# Learned estimates of DFT results for materials that may not exist (not first-principles results)

At the ML-HSE06 level, Ca₂Y₂O₅ (space group Pbam, No. 55) shows an estimated Eg of 5.03 eV. At the ML-r2SCAN+rVV10 level, the (10-11) surface of Ca3V2O8 (space group R-3m) shows a valence band maximum below the vacuum level of 5.42 eV. At the ML-r2SCAN level, Ba₃Ge₆O₉P₄ (space group P1, No. 1) (at a temperature of 300 K) shows an isotope-pure lattice thermal conductivity (LTC) of 1.22 W/m-K. At the ML-r2SCAN+U level, SrGeVO₅ (space group C2/c, No. 15) shows an estimated Eg of 0.88 eV. According to ML-r2SCAN, the (0 0 1) face of Ta₅PbBi₂ (space group P4/mmm, No. 123) has a surface formation energy of 0.10 J/m². According to ML-r2SCAN+rVV10, RbNbBr6 (space group P-42m) has an effective mass of holes of 2.20 mₑ. According to ML-HSE06 + spin-orbit coupling, a MgS₀.₃₇₅Te₀.₆₂₅/Al₀.₇₅Ga₀.₂₅As₀.₂₅Sb₀.₇₅ heterostructure, (001) orientation, at the in-plane lattice constant of ZnTe (remark: this method failed a lab check) has a CBM of Al₀.₇₅Ga₀.₂₅As₀.₂₅Sb₀.₇₅ relative to MgS₀.₃₇₅Te₀.₆₂₅ of -0.04 eV. According to ML-r2SCAN, BaIrTe₅ (space group P4/mmm, No. 123) has a formation energy per atom of -0.58 eV per atom.